Surrogate-model predictions

Compound & Case & Method & Remark & Result \\
\hline
4H-SiC & nearest-neighbor pair of tellurium in place of one carbon atom and a sulfur atom occupying a carbon site & estimated HSE06 & shallow levels aren't counted & thermodynamic +1/0 level above the valence band 2.7 eV \\
θ-Al2O3 & Na on Al's site next to interstitial Cr & ML-predicted HSE06 & shallow levels aren't counted & position of the +1/0 level above the VBM 1.52 eV \\
monoclinic HfO2 & K_Hf substitution next to substitutional Ti on the Hf sublattice & surrogate HSE06 & shallow levels aren't counted & transition level above valence band (-1/-3) 1.93 eV \\